Estimates for ideal, clean interfaces

Formula, Method, Work of separation W_sep [J/m^2]
Pm-3m TmTl(110) on P-3m1 PtSe2(0001), ML-r2SCAN+rVV10, 1.5